ML-r²SCAN+rVV10 gives K2 Mg2 O3 (No. 199) an estimated bandgap energy of 3.59 eV.
ML-r2SCAN gives O12 Sc6 W1 (No. 166) (temperature: 300) a directionally averaged lattice thermal conductivity κ_l at 300 K for a monoisotopic composition (Peierls–Boltzmann equation, r2SCAN) of 4.8 W/(m·K).
ML-r2SCAN predicts that Li8 Ni1 Sr1 (No. 1) has a shear modulus of 6.5 GPa.
an ML model of a calculation of effective masses (r²SCAN on HSE06's structure, without spin-orbit coupling) gives Nb1 O4 Rh1 (No. 12) an average hole effective mass of 2.53 m_0.
ML-HSE06 predicts that Cl2 Ni1 P3 Se3 (No. 67) has an estimated bandgap energy of 1.97 eV.
ML-HSE06 gives the point defect S_Fe in Cs1 Fe1 Li1 S2 (No. 67) (remark: further charges may be stable) an acceptor ionization energy (-/0) of 1.13 eV.
ML-r²SCAN+D3 predicts that amorphous Ge22Sb21Te57 (remark: a learned potential made the glass) has a formation energy of 0.02 eV per atom.
ML-r²SCAN+rVV10 with HSE06 band edges gives a K2SiF6(110) [Fm-3m]/OsSi(110) [P213] heterostructure a band offset VBM(film) − VBM(substrate) of -6.16 eV.
ML-HSE06 gives Cd13 Cr18 Ga3 S37 Sb3 Te2 (No. 25) an optical permittivity ε_opt of 8.02.
ML-r²SCAN+rVV10 gives a-Ta2O5-Al2O3-ZrO2-Sc2O3 (23.2 mol% Al2O3, 21.4 mol% ZrO2 and 6.2 mol% Sc2O3, balance Ta2O5) (remark: a learned potential made the glass) a volumetric mass density of 6.42 g/cm^3.
ML-r²SCAN with HSE06 band edges gives the point defect Ni_Mg in Ag2 Ge1 Mg1 S4 (No. 82) (remark: further charges may be stable) an acceptor ionization energy (-/0) of 1.96 eV.
ML-r²SCAN+rVV10 with HSE06 band edges gives an InN(0001)A [P63mc]/InN(10-10) [P63mc] heterostructure a band offset VBM(film) − VBM(substrate) of 0.08 eV.
ML-r²SCAN+rVV10 with HSE06 band edges predicts that P42/nmc ZrO2(101) on Ibam SiS2(100) has a band offset VBM(film) − VBM(substrate) of -0.99 eV.
ML-r²SCAN+rVV10 with HSE06 band edges gives a GaS(0001) [P63/mmc]/BaAl2O4(10-10) [P6322] heterostructure a band offset VBM(film) − VBM(substrate) of 0.88 eV.
ML-r2SCAN predicts that a single iron impurity atom in iridium (Ir) (No. 225) has a solution energy relative to the elemental solute of -0.38 eV.
an ML model of a dielectric-dependent hybrid+SOC predicts that La0.5Y0.5GaO3/PbHfO3 on Sr0.5Pb0.5Hf0.5Sn0.5O3(001) (remark: this method failed a lab check) has a band offset CBM(second layer) − CBM(first layer) of -1.02 eV.
ML-HSE06+SOC gives the In0.5Ga0.5As0.0625Sb0.9375/In0.1875Al0.125Ga0.6875Sb heterojunction on a (001) GaSb substrate (remark: this method failed a lab check) a band offset CBM(second layer) − CBM(first layer) of 0.23 eV.
ML-r2SCAN predicts that O6 Pd1 Pt1 Se1 (No. 163) (remark: without LO-TO splitting) has a highest optical phonon frequency at Γ of 662 cm-1.
ML-r2SCAN gives a P3 Pr1 Sc2(01-12) slab (No. 164) a surface energy per unit area of 0.77 J m⁻².
ML-r2SCAN gives NaHgIO4 (C2) a compression modulus of 33.1 GPa.
ML-r²SCAN+rVV10 gives a SnO2(110) [P42/mnm]/SeO2(100) [P42/mbc] junction (remark: this method failed a lab check) a W_sep of 0.72 J m⁻².
ML-r2SCAN gives N2 Ti1 Zr2 (No. 71) an estimated bandgap energy of 0.00 eV.
ML-r²SCAN+rVV10 gives SrSnAs2 (P21/c) (temperature: 300) a directionally averaged lattice thermal conductivity κ_l at 300 K for a monoisotopic composition (Peierls–Boltzmann equation, r2SCAN) of 1.34 W/(m·K).
ML-r2SCAN gives Ge1 Na5 P3 (No. 122) a static dielectric constant of 13.5.